Approximate values: calculated results with some random noise added.

[approximate r2SCAN] The (2+/4+) defect level above the top of the valence band for N on O's site in β-Ga2O3 (C2/m) is -0.09 eV.
Property: activation barrier for 3D migration (upper bound); system: interstitial boron diffusion in bulk 2H-tungsten diselenide (q = +1); approximate r2SCAN value: 1.18 eV.
Within the approximate r²SCAN+rVV10 with HSE06 band edges approximation, the conduction band discontinuity ΔE_c (positive if higher in PtSeS) for PtSeS/PbI2 bilayer takes the value about -0.44 eV.
The minimum energy found with respect to the nearest pair for charge +2 and defect–defect distance 4.54 Å for Cd on Ga's site next to a vacancy of N in wurtzite GaN (P63mc), according to approximate r2SCAN, is 1.2 eV.
Next is BiITe/WS2 bilayer, where approximate r²SCAN+rVV10 with HSE06 band edges puts the conduction band discontinuity ΔE_c (positive if higher in BiITe) at -0.59 eV.
The approximate r²SCAN (VASP, relaxed) value of the change in electron barrier height (ΔΦ_B,n) for substitutional B on Si site 4 (1 Ti and 4 Si neighbors) in layer 2 of the a-Ti0.50Si0.50/Si interface (sample 15) is about 0.13 eV.
The approximate HSE06 + spin-orbit coupling result for the conduction band discontinuity ΔE_c (positive if higher in MgS0.0625Se0.5625Te0.375) of the HgCdSe (Hg content 25%)/MgS0.0625Se0.5625Te0.375 interface (substrate: GaSb(001)) is about 1.69 eV.
Within approximate r²SCAN (VASP, relaxed), the change in electron barrier height (ΔΦ_B,n) for sample 4 of the junction between amorphous Hf0.50Si0.50 and the underlying Si with one Se atom in an interstice of the film (site 3, coordination shell of 2 Hf and 5 Si) comes to -0.09 eV.
For the solute segregation energy ΔE_seg referenced to a bulk-like site in Si of O as an interstitial at the interface of Si0.75Ge0.25 on Si(110) (0.6×10¹⁴ per cm²) (remark: the alloy is an ordered stand-in), approximate r2SCAN yields -0.2 eV.
Entry for monolayer MoS2 on Zr(0001): approximate r²SCAN+rVV10 work of separation without relaxation = 3.36 J m⁻².
The highest transition state energy for dopant hopping for vacancy-assisted diffusion of substitutional boron on gallium sites in zinc-blende gallium(III) phosphide (q = -3) (remark: The lowest form's or the saddle's largest moves, in the smaller cell and then in HSE06, add up to over 0.8 Å, so HSE06's value is less sure), according to approximate HSE06, is about 3.6 eV.
Within approximate r2SCAN, the solute segregation energy at the strongest trapping site for the Ru(Ta) alloy at 850 K comes to about -0.67 eV.
Checked the approximate r2SCAN metastable (2−/−) defect level above the top of the valence band for the B_Ge–F_i center in diamond-cubic germanium and got about 0.7 eV.
For the energy of an interstitial in Ge away from the interface, relative to the main interface site for interstitial copper at the interface of germanium grown on (110)-oriented silicon (1.59×10¹⁴ per cm²) (remark: another sort of site lies lower), the approximate r2SCAN value is about 0.4 eV.
In the case of the N_O–Zn_Ga center in monoclinic IGZO (P2/m, monoclinic, an ordered alloy) (remark: the host may rearrange around N_O–Zn_Ga(+4); N_O–Zn_Ga(+4) may not be converged; N_O–Zn_Ga(+3) may not be converged), the (3+/4+) defect level below the bottom of the conduction band from approximate HSE06 is about 2.66 eV.
